Surrogate-model predictions

ML-HSE06 run on rhombohedral perovskite LaAlO3, substitutional Mn on the Al sublattice beside Cu at a La site finished: binding energy for Cu_La(-2) + Mn_Al(-2) → Cu_La–Mn_Al(-4) = -0.14 eV
ML-estimated r2SCAN run on SiC, As atom at an interstitial site [+3], 3C finished: diffusion barrier = 3.48 eV
ML-predicted HSE06 run on fluorite CaF2, Cl on F's site next to interstitial F finished: binding energy of the +1 complex = 2.28 eV
ML-estimated HSE06 run on polar orthorhombic HfO2, nearest-neighbor pair of a Mn_i interstitial and a H interstitial (remark: shallow levels aren't counted) finished: transition level above valence band (+4/+3) = 2.04 eV
surrogate HSE06 run on zinc-blende GaAs, Ga_As substitution paired with interstitial cobalt finished: energy released by the reaction Ga_As(0) + Co_i(+1) → Ga_As–Co_i(+1) = 0.59 eV
surrogate HSE06 run on zinc-blende InP, magnesium on the indium site next to an extra, interstitial fluorine atom finished: neutral complex dissociation energy = 1.22 eV
estimated HSE06 run on β-Si3N4 (space group P63/m), complex of B replacing a Si atom and Sn replacing a Si atom finished: binding energy with the Fermi level at the valence band's top = 0.32 eV
surrogate HSE06 run on sinoite (Si2N2O), nearest-neighbour configuration of a single S atom replacing O and P at a site normally held by Si (remark: shallow levels aren't counted) finished: energy of the +1/-1 transition above the valence band top = 4.26 eV
surrogate r2SCAN run on Al2O3 (space group R-3c), migration of interstitial As, corundum, charge +3 finished: long-range migration barrier = 2.94 eV
ML-HSE06 run on rutile SnO2 (space group P42/mnm), O vacancy immediately neighbouring the S_O substitutional defect finished: association energy for S_O(+6) + v_O(+2) → S_O–v_O(+8) = -2.62 eV
ML-estimated HSE06 run on monoclinic ZrO2 (space group P21/c), N on O's site next to W on Zr's site (remark: shallow levels aren't counted) finished: transition level for 0/-1 relative to the VBM = 4.05 eV
estimated HSE06 run on β-Ga2O3, Si_Ga substitutional defect next to Nb at a site normally held by Ga (remark: shallow levels aren't counted) finished: E(+2/+1) − E_VBM = 3.29 eV
ML-HSE06 run on 2H-WS2 (space group P63/mmc), Li on W's site next to a vacancy of W finished: binding energy (positive if they attract) (Li_W(-1) + v_W(-1) → Li_W–v_W(-2)) = 1.55 eV
estimated HSE06 run on wurtzite AlN, substitutional N on the Al sublattice paired with a vacancy on the N site (remark: shallow levels aren't counted) finished: thermodynamic charge transition level (-3/-4) from the valence band = 5.58 eV
surrogate HSE06 run on crystalline InGaZnO4, with Ga and Zn ordered in rows, K_i defect next to substitutional Sc on the Zn site finished: pair binding energy (Sc_Zn(+1) + K_i(+1) → Sc_Zn–K_i(+2)) = -0.27 eV
estimated r2SCAN run on HfSiO4 (space group I41/amd), migration of interstitial selenium, zircon-type, charge +6 finished: migration enthalpy = 2.41 eV